Estimated by a model fitted to DFT

With ML-r²SCAN+rVV10, we obtain for P63/mmc LiO(0001) on Imma Zn2SnO4(101) [spinel (111)] a separation work of 1.86 J/m2. With ML-r²SCAN+rVV10, we obtain for Fm-3m Au(100) on P6/mmm VB2(10-12) a separation work of 3.38 J/m2. With ML-r²SCAN+rVV10, we obtain for NiSi<sub>2</sub>(111)/ScNi<sub>2</sub>(111) a separation work of 3.84 J/m2. Calculations on RuO<sub>2</sub>(100)/Hf<sub>5</sub>Si<sub>3</sub>(10-10) with ML-r²SCAN+rVV10 yield a separation work of 5.64 J/m2.